# Properties predicted by machine learning for known or invented materials (not calculations)

When Im-3m Ta(111) on Immm Sr2PdO3(001) is calculated with ML-r2SCAN+rVV10 (remark: this method failed a lab check), the separation work is 2.44 J/m².
We ran ML-r2SCAN+rVV10 on F-43m AlAs(110) on F-43m ZnTe(100), fit 2 (remark: this method failed a lab check) and found that its separation work is 0.56 J/m².
We ran ML-r2SCAN+rVV10 on Pnma Na2S5(110) on Pnma CaZrO3(001) (remark: this method failed a lab check) and found that its separation work is 0.54 J/m².
When Pnnm CaBr2(100) on Fm-3m GeTe(111) is calculated with ML-r2SCAN+rVV10 (remark: this method failed a lab check), the separation work is 0.21 J/m².
When Fm-3m CaTe(100) on R-3m CdCl2(0001) is calculated with ML-r2SCAN+rVV10 (remark: this method failed a lab check), the separation work is 0.20 J/m².
When NbIr(110)/monoclinic ZrO2(110) is calculated with ML-r2SCAN+rVV10 (remark: this method failed a lab check), the separation work is 2.24 J/m².
When Sr2NI(0001)/Ba3P2O8(0001) is calculated with ML-r2SCAN+rVV10 (remark: this method failed a lab check), the separation work is 0.17 J/m².
When Fm-3m Ag(110) on P6/mmm ZrB2(11-20), fit 4 is calculated with ML-r2SCAN+rVV10 (remark: this method failed a lab check), the separation work is 2.60 J/m².
When CoSi(100)/ScF3(110) is calculated with ML-r2SCAN+rVV10 (remark: this method failed a lab check), the separation work is 0.62 J/m².
When rhombohedral LaAlO3(0001)/MnTiO3(0001) is calculated with ML-r2SCAN+rVV10 (remark: this method failed a lab check), the separation work is 1.73 J/m².
When CoCr2O4(110)/Xe(100) is calculated with ML-r2SCAN+rVV10 (remark: this method failed a lab check), the separation work is 0.20 J/m².
We ran ML-r2SCAN+rVV10 on BaPd(010)/CoPt(100) (remark: this method failed a lab check) and found that its separation work is 2.26 J/m².
We ran ML-r2SCAN+rVV10 on Pm-3m HoHg(100) on P63/mmc Zr(0001) (remark: this method failed a lab check) and found that its separation work is 2.90 J/m².
We ran ML-r2SCAN+rVV10 on InGaAs2(100) [zincblende (110)]/ZrN(100) (remark: this method failed a lab check) and found that its separation work is 1.25 J/m².
We ran ML-r2SCAN+rVV10 on P4/mmm TaRu(111) on R-3m Ba3As2O8(01-12) (remark: this method failed a lab check) and found that its separation work is 1.86 J/m².
When Fm-3m Au(110) on P63/mmc Ti2GaN(0001) is calculated with ML-r2SCAN+rVV10 (remark: this method failed a lab check), the separation work is 4.44 J/m².
We ran ML-r2SCAN+rVV10 on ZrS(001)/Nb2GaC(0001) (remark: this method failed a lab check) and found that its separation work is 2.61 J/m².
We ran ML-r2SCAN+rVV10 on SnO(001)/Tb(10-10) (remark: this method failed a lab check) and found that its separation work is 1.31 J/m².
When Si(110)/PbZrO3(100) is calculated with ML-r2SCAN+rVV10 (remark: this method failed a lab check), the separation work is 1.12 J/m².
We ran ML-r2SCAN+rVV10 on tetragonal PbTiO3(100)/BeO(11-20) (remark: this method failed a lab check) and found that its separation work is 1.53 J/m².
We ran ML-r2SCAN+rVV10 on YPt2(111)/FeP2(010) (remark: this method failed a lab check) and found that its separation work is 2.95 J/m².
We ran ML-r2SCAN+rVV10 on C2/m MgMoO4(110) on P-4m2 InGaP2(100) [zincblende (110)] (remark: this method failed a lab check) and found that its separation work is 0.37 J/m².
When Pmmn Cu3Al(100) on Pnma Pt2Ge3(100) is calculated with ML-r2SCAN+rVV10 (remark: this method failed a lab check), the separation work is 2.70 J/m².
We ran ML-r2SCAN+rVV10 on Zr5Al3C(10-11)/RbH(100), lattice match 2 (remark: this method failed a lab check) and found that its separation work is 0.92 J/m².